{"formula": "tetragonal Mg4Te3O", "sg": "P-4m2", "case": "V_{Mg}, growth conditions most conducive to defect formation", "xc": "ML-r²SCAN with HSE06 band edges", "remark": "further charges may be stable", "ΔHf (EF = E_VBM + Eg/2) [eV]": 1.91}
{"formula": "film of MgGeN2(010) [Pna2_1] on TiC(100) [Fm-3m]", "xc": "ML-r²SCAN+rVV10", "remark": "this method failed a lab check", "W_sep [J/m²]": 1.98}
{"formula": "P4/nmm SnO(001) on P63/mmc InTe(0001)", "xc": "ML-r²SCAN+rVV10 with HSE06 band edges", "ΔEv (SnO relative to InTe) [eV]": 0.62}
{"formula": "Rb2SiO3", "sg": "P212121", "xc": "ML-QSGW", "estimated band-gap energy [eV]": 8.54}
{"formula": "orthorhombic strontium platinum phosphide (SrPt2P4)", "sg": "Fddd", "case": "(111) slab", "xc": "ML-r2SCAN", "E_surf [J/m²]": 0.79}
{"formula": "SiO2", "sg": "P42/mnm", "case": "(001) surface", "xc": "ML-r2SCAN", "E_vac − E_VBM [eV]": 7.58}
{"formula": "natrotantite (Na2Ta4O11)", "case": "Pt_{Ta}", "xc": "ML-DD-RSH-CAM", "remark": "further charges may be stable", "(0/-) acceptor level above the valence band [eV]": 2.35}
{"formula": "Li2Ga2TeSe3", "sg": "C2", "case": "Te vacancy, in the growth that favours it most", "xc": "ML-r²SCAN+rVV10 with HSE06 band edges", "remark": "further charges may be stable", "ΔHf (EF = E_VBM + Eg/2) [eV]": 2.03}
{"formula": "cubic ordered Mg0.75Zn0.25S", "sg": "P-43m", "case": "V_{S}", "xc": "ML-HSE06", "remark": "further charges may be stable", "(0/-) acceptor level above the valence band [eV]": 4.06}
{"formula": "cubic B", "sg": "Im-3m", "case": "single vanadium impurity atom", "xc": "ML-r2SCAN", "ΔH_sol (elemental solute reference) [eV]": -1.02}
{"formula": "Bi3GaO6", "sg": "R-3", "xc": "ML-r2SCAN", "mean κ_lat at 300 K with no phonon–isotope scattering (r2SCAN phonon BTE) [W m-1 K-1]": 2.18}
{"formula": "interface between AgMg(110) and NbN(110) (rock salt type)", "xc": "ML-r²SCAN+rVV10", "remark": "this method failed a lab check", "W_sep [J/m²]": 2.31}